Compound & Space group & Case & Functional & Remark & Result \\
\hline
As1 Cu1 In2 Te2 & I-4m2, tetragonal & interstitial tellurium diffusion, ion charge: 2, path: the easiest & ML-r²SCAN on a learned potential's paths & - & diffusion energy barrier 0.30 eV \\
amorphous Si27As17Se56 & - & - & ML-hybrid DFT (HSE06) & a learned potential made the glass & estimated E$_{gap}$ (excl. tail states) 2.67 eV \\
As1 Bi3 Ca4 H4 & P2$_1$/m, monoclinic & - & ML-DFT (r2SCAN) & - & estimated energy gap 0.00 eV \\
Ni6 Ru2 Sc4 Zn1 & P222, orthorhombic & (210)-oriented surface & ML-DFT (r2SCAN) & - & γ$_{surf}$ 2.01 J m-2 \\
A15 V$_3$Co & - & - & ML-DFT (r2SCAN) & - & room-temperature resistivity 24.1 μΩ cm \\
Ge3 N2 Y7 & Cmmm, orthorhombic & - & ML-DFT (r2SCAN) & - & heat of formation -1.12 eV/atom \\
amorphous Al$_2$O$_3$–Cd$_3$Mo interface & - & - & ML-DFT (r2SCAN) & a learned potential made the glass & rigid work of separation 0.59 J m-2 \\
P6422 TaSi2(10-10) on P42/nmc ZrO2(001) & - & - & ML-r²SCAN+rVV10 & this method failed a lab check & W$_{sep}$ 1.90 J m-2 \\
Mo2OsIrN & Pmma & - & ML-DFT (r2SCAN) & - & heat of formation -0.27 eV/atom \\
amorphous TaScMgO$_x$ (Ta:Sc:Mg = 38:38:24) & - & - & an ML model of a learned potential & - & density (d) 5.57 g cm⁻³ \\
Bi2 Hg1 & I4/mmm, tetragonal & - & ML-r²SCAN+rVV10 & - & modulus of rigidity 11.6 GPa \\
amorphous SiAlYO$_x$ (Si:Al:Y = 73:23:4) & - & - & an ML model of a learned potential & - & density (d) 2.39 g cm⁻³ \\
Y2CrB6 & R-3m & - & ML-DFT (r2SCAN) & - & room-temperature resistivity 27.6 μΩ cm \\
Pr2TiO4(CN2) & P-1 & - & ML-DFT (r2SCAN) & - & ε$_∞$ 4.76 \\
amorphous Sb32Ga26Te42 & - & - & ML-r²SCAN+rVV10 & a learned potential made the glass & ΔE$_{form}$ -0.13 eV/atom \\
Ga6 Lu2 O10 & I4/m, tetragonal & - & ML-DFT (r2SCAN) & - & heat of formation -2.34 eV/atom \\